Properties predicted by machine learning for real and hypothetical materials (not first-principles results)

FeAl2Ge (Amm2, orthorhombic)
functional: ML-r²SCAN
predicted E_g: 0.00 eV